All results below come from a machine-learned surrogate that estimates what the named method would give; none is a calculation or measurement. Some random noise has been added.

In the estimated r²SCAN+rVV10 description of the Pb(111)/Zr-ended Zr$_2$SnC(0001) (211 MAX type) boundary decorated with 1.0e15 atoms/cm² of Cl (remark: this method has passed no lab check, and failed one on pairs that react), the film-substrate work of separation (including relaxation, with the impurity remaining on the surface where it is more stable) is about 0.3 J m-2.
Method: estimated r²SCAN+rVV10; property: relaxed work of separation; structure: the Ba(110)/MgO(001) (rock salt type) interface after the addition of N at 4.7 atoms per nm² (remark: this method failed a lab check: a work of adhesion's change between two substrates); value: 0.2 J m-2.
For reference, the estimated r2SCAN interfacial work of separation (both surfaces relaxed, impurity retained by the one that binds it more strongly) for YF$_3$(010) (β-YF3 type) covered first with 6.0e14 O atoms per square centimetre and then with Mo(110) (remark: not checked against measurements) is 0.4 J m-2.
Method: estimated r²SCAN+rVV10; property: separation energy per unit area (after relaxation, impurity kept on the side that minimizes the energy); structure: Sb(0001) on Re-ended ReB$_2$(0001) (rhenium diboride type) with 9.5 atoms of Al per square nanometre trapped beneath the film (remark: this method has passed no lab check, and failed one on pairs that react); value: about 1.3 J m-2.
Our estimated r2SCAN estimate of the work of separation (relaxed, with the impurity staying on whichever surface gives the lower energy) for In(101) in contact with N-ended TaN(0001) (tungsten carbide structure) across an interface containing 0.57 ML of N (remark: not checked against measurements) is about 1.0 J m-2.
The predicted relaxed interfacial work of separation for Pt(001)/SrMoO$_4$(112) (scheelite type) with 3.7 F atoms per square nanometre between film and substrate (remark: this method failed a lab check: a work of adhesion's change between two substrates), using estimated r²SCAN+rVV10, is about 0.96 J m-2.
Our estimated r2SCAN estimate of the work of separation after relaxation for ZrO$_2$(111) (baddeleyite structure) covered first with Si at 3.0 atoms per nm² and then with Ir(111) (remark: not checked against measurements) is 0.42 J m-2.
For the work of separation of Y(0001) on ZrO$_2$(001) (tetragonal zirconia structure) with S at a coverage of 1.50 ML trapped beneath the film (remark: not checked against measurements), estimated r2SCAN yields 0.8 J m-2.
